SiTe2 in Pbcn was studied in ML-r2SCAN, where its total (electronic + ionic) dielectric constant equals 9.7.

Within ML-r2SCAN, Pd3S4Tl2 in Fmmm is found to have a total (electronic + ionic) dielectric constant of 26.8.

Within ML-r2SCAN, O8PdSr2Zr2 in C2/m is found to have a total (electronic + ionic) dielectric constant of 14.0.

inverse spinel Fe2MgO4 in Imma was studied in ML-r2SCAN, where its total (electronic + ionic) dielectric constant equals 14.5.

Within ML-r2SCAN, K2NaFeO3 in P-1 is found to have a total (electronic + ionic) dielectric constant of 8.9.

Within ML-r2SCAN, Ga4H8C6SN2 in C2/m is found to have a total (electronic + ionic) dielectric constant of 5.13.

Within ML-r2SCAN+U and HSE06, CdV7F16 in Immm is found to have a total (electronic + ionic) dielectric constant of 5.32.

Within ML-r2SCAN and r2SCAN+rVV10, GeSe3W in R-3m is found to have a total (electronic + ionic) dielectric constant of 16.9.

AgIn5S4Te4 in P-42m was studied in ML-r2SCAN and r2SCAN+rVV10, where its total (electronic + ionic) dielectric constant equals 11.5.

Within ML-r2SCAN, with HSE06's ε∞, O12ReTa4V in P1 is found to have a total (electronic + ionic) dielectric constant of 23.5.

Within ML-r2SCAN+U, with HSE06's ε∞, CaMg3O4 in Pmmm is found to have a total (electronic + ionic) dielectric constant of 15.6.

GdIn31O48 in P1 was studied in ML-r2SCAN+U and HSE06, where its total (electronic + ionic) dielectric constant equals 12.3.

Ba2O3 in Cmcm was studied in ML-r2SCAN and r2SCAN+rVV10, where its total (electronic + ionic) dielectric constant equals 23.9.

Within ML-r2SCAN, Ni2P2O7 in Pnma is found to have a total (electronic + ionic) dielectric constant of 7.5.

Within ML-r2SCAN+U and HSE06, BiMg2O6Y in Pmmm is found to have a total (electronic + ionic) dielectric constant of 16.3.

Within ML-r2SCAN+U, with HSE06's ε∞, phase III Na2O4S is found to have a total (electronic + ionic) dielectric constant of 6.21.

Within ML-r2SCAN, MoO7Y3 in C222_1 is found to have a total (electronic + ionic) dielectric constant of 34.1.

Within ML-r2SCAN and r2SCAN+rVV10, HgSe2Zn in Cm is found to have a total (electronic + ionic) dielectric constant of 15.9.

O8Si3Zn2 in P4_332 was studied in ML-r2SCAN0, where its total (electronic + ionic) dielectric constant equals 7.8.

Ba2CrFeO5 in P-3m1 was studied in ML-r2SCAN+U and HSE06, where its total (electronic + ionic) dielectric constant equals 19.3.

Within ML-HSEsol, CaCl4INa in Pnma is found to have a total (electronic + ionic) dielectric constant of 7.3.

LuP3Zn3 in P6_3/mmc was studied in ML-r2SCAN and r2SCAN+rVV10, where its total (electronic + ionic) dielectric constant equals 23.3.

PdVSbO6 in Pbcn was studied in ML-r2SCAN+U and HSE06, where its total (electronic + ionic) dielectric constant equals 15.0.

Within ML-r2SCAN, HgLi2S2 in P-3m1 is found to have a total (electronic + ionic) dielectric constant of 9.3.

Within ML-r2SCAN+U and PBEsol+U, CuGa4O10Ta2 in P2_1/c is found to have a total (electronic + ionic) dielectric constant of 20.4.

La2MoO8Ta in I-4 was studied in ML-r2SCAN, where its total (electronic + ionic) dielectric constant equals 22.8.

Within ML-r2SCAN, Mg2N2Sr in P-3m1 is found to have a total (electronic + ionic) dielectric constant of 15.9.

KB·2H2O in P2_1/c was studied in ML-r2SCAN and r2SCAN+rVV10, where its total (electronic + ionic) dielectric constant equals 4.69.

Rb3Na6BTeO9 in Pmm2 was studied in ML-r2SCAN, where its total (electronic + ionic) dielectric constant equals 7.8.

Cd2Li3O6Sb in C2/m was studied in ML-r2SCAN, where its total (electronic + ionic) dielectric constant equals 20.9.

Within ML-r2SCAN+rVV10, Cl5NaRb2Sr in Cmc2_1 is found to have a total (electronic + ionic) dielectric constant of 5.99.

Within ML-r2SCAN and HSE06, YZnCuBiTe2O10 in Cm is found to have a total (electronic + ionic) dielectric constant of 21.3.